Machine-learning estimates, not calculations

monoclinic ZrO2 (P21/c), F at a site normally held by O and P substituting for Zr side by side | ML-estimated HSE06 (remark: shallow levels aren't counted) | ε(+2/0) referenced to the valence band edge 3.96 eV
β-Ga2O3, In_Ga-Cu_i pair | ML-predicted HSE06 (remark: shallow levels aren't counted) | location of ε(+2/+1) above the valence band edge 1.87 eV
corundum (Al2O3), V_O vacancy beside Li replacing an Al atom | estimated HSE06 (remark: shallow levels aren't counted) | thermodynamic charge transition level (+1/0) from the valence band 0.75 eV
wurtzite GaN, nearest-neighbor pair of a vacancy on the Ga site and Mo in place of one Ga atom | surrogate HSE06 (remark: shallow levels aren't counted) | thermodynamic charge transition level (-1/-2) from the valence band 2.69 eV
HfO2 (Pca21), Mn_i-O_i complex | ML-estimated HSE06 (remark: shallow levels aren't counted) | +2/+1 charge-state transition energy above the VBM 1.99 eV
rhombohedral LaAlO3 (R-3c), Sr_La-C_i pair | surrogate HSE06 (remark: shallow levels aren't counted) | position of the -1/-2 level above the VBM 4.07 eV
rock-salt MgO, Nb on Mg's site next to a vacancy of Mg | ML-predicted HSE06 (remark: shallow levels aren't counted) | (+1/0) level measured from the valence band maximum 3.41 eV
4H-SiC, S_C-Y_C pair | surrogate HSE06 (remark: shallow levels aren't counted) | ε(+4/+3) − E_V 0.01 eV
α-quartz SiO2 (P3221), Sn_Si-Y_Si pair | ML-HSE06 (remark: shallow levels aren't counted) | energy of the -1/-2 transition above the valence band top 7.13 eV
rutile TiO2 (P42/mnm), Mo_Ti substitutional defect in the first coordination shell of the P-on-O substitution | ML-HSE06 (remark: shallow levels aren't counted) | transition level above valence band (0/-1) 2.94 eV
HfZrO4 (Pc), Si_Zr-O_i pair, an ordered alloy | surrogate HSE06 (remark: shallow levels aren't counted) | transition level for +2/+1 relative to the VBM 1.08 eV
cubic Y2O3 (Ia-3), Ga on the O site beside Al substituting for Y | estimated HSE06 (remark: shallow levels aren't counted) | E(-1/-2) − E_VBM 5.55 eV